Machine-learning estimates, not calculations

Crystal & Method & Remark & Ideal work of separation [J m-2] \\
\hline
P-3m1 platinum disulfide (0001) covered by R-3m Sr3P2O8(0001) & ML-r2SCAN+rVV10 & - & 0.31 \\
Fm-3m sodium chloride (100) covered by P4/nmm praseodymium oxyiodide (001) & ML-r2SCAN+rVV10 & - & 0.23 \\
P63/mmc titanium silicon carbide (0001) covered by Fm-3m terbium monotelluride (100) & ML-r2SCAN+rVV10 & - & 2.26 \\
Pnnm RuAs2(101) on Fm-3m CaTe(100) & ML-r2SCAN+rVV10 & - & 0.93 \\
RuAl(110) on Ta3N5(011) (pseudobrookite structure) & ML-r2SCAN+rVV10 & this method failed its lab check & 2.04 \\
F-43m YNiSb(110) covered by P6222 tantalum digermanide (0001) & ML-r2SCAN+rVV10 & this method failed a lab check: work of separation & 2.45 \\
P3221 silica(10-10) covered by P6222 niobium digermanide (10-11) & ML-r2SCAN+rVV10 & this method failed a lab check: work of separation & 2.01 \\
cerium(111)/rock salt-structured tantalum nitride (001) & ML-r2SCAN+rVV10 & this method has passed no lab check, and failed one on pairs that react & 2.66 \\
Cmcm yttrium monosilicide (010) covered by P4/mmm manganese aluminum (201) & ML-r2SCAN+rVV10 & - & 2.25 \\
Pm-3m cesium chloride (100) covered by P4/mbm Mo3B2(201) & ML-r2SCAN+rVV10 & this method failed a lab check: work of separation & 0.82 \\
Immm V3B4(001) covered by Pm-3m MgAg(100) & ML-r2SCAN+rVV10 & - & 2.56 \\
Pnnm platinum dioxide (010) covered by I41/amd tin(101) & ML-r2SCAN+rVV10 & this method failed a lab check: work of separation & 2.89 \\
P-3m1 lanthanum oxysulfide (0001) covered by I4/mcm dicobalt boride (110) & ML-r2SCAN+rVV10 & this method failed a lab check: work of separation & 2.08 \\
Pbcn MgTe2O5(110) covered by P3121 tellurium(10-10) & ML-r2SCAN+rVV10 & - & 0.27 \\
copper(111)/lead tungstate (001) & ML-r2SCAN+rVV10 & this method failed a lab check: a work of adhesion's change between two substrates & 0.8 \\
Fm-3m InTe(111) on P63/mmc ZrNi3(0001) & ML-r2SCAN+rVV10 & - & 2.07 \\
Fm-3m copper(100) covered by I41md tantalum phosphide (103) & ML-r2SCAN+rVV10 & - & 2.88 \\
I4mm PZT 50/50 (100) [perovskite (110)] covered by Fd-3m magnesium orthogermanate (110) & ML-r2SCAN+rVV10 & - & 3.22 \\
calcium(001)/Si-terminated cobalt monosilicide (111) & ML-r2SCAN+rVV10 & this method has passed no lab check, and failed one on pairs that react & 2.67 \\
I-43d yttrium sesquicarbide (100) covered by I4/mcm ditantalum boride (001) & ML-r2SCAN+rVV10 & - & 3.36 \\
P-6m2 niobium nitride (10-10) covered by I41md tantalum arsenide (001) & ML-r2SCAN+rVV10 & - & 3.39 \\
cobalt(0001)/tantalum disilicide (11−21) & ML-r2SCAN+rVV10 & this method has passed no lab check, and failed one on pairs that react & 4.22 \\
Pm-3m NbRh3(110) on P63/mmc Ho(0001) & ML-r2SCAN+rVV10 & - & 4.58 \\
Pnma lead bromide (001) covered by Fm-3m yttrium dihydride (111) & ML-r2SCAN+rVV10 & this method failed a lab check: work of separation & 0.8 \\
I-42m V3S(100) on Cmcm YGe(111) & ML-r2SCAN+rVV10 & - & 2.59 \\
P63/mmc SrAgP(0001) covered by Pm-3n Nb3Te(111) & ML-r2SCAN+rVV10 & this method failed a lab check: work of separation & 2.51 \\
P63/m Ba4Ta2O9(0001) covered by Fm-3m lithium telluride (111) & ML-r2SCAN+rVV10 & - & 0.9 \\
I4/mmm strontium orthotitanate (110) covered by Fm-3m platinum(111) & ML-r2SCAN+rVV10 & this method failed a lab check: work of separation & 1.3 \\
Pd(111) on MoO3(100) (molybdite structure) & ML-r2SCAN+rVV10 & this method failed a lab check: a work of adhesion's change between two substrates & 0.89 \\
Fm-3m Yb(100) on P63mc ZnS(0001)A [4H polytype] & ML-r2SCAN+rVV10 & this method failed a lab check: work of separation & 1.68 \\
Pnma cobalt monoboride (210) covered by Fm-3m Co2MnGa(100) & ML-r2SCAN+rVV10 & - & 4.91 \\
P-3m1 CaZn2As2(0001) covered by Fd-3m calcium pyroniobate (110) & ML-r2SCAN+rVV10 & - & 0.6 \\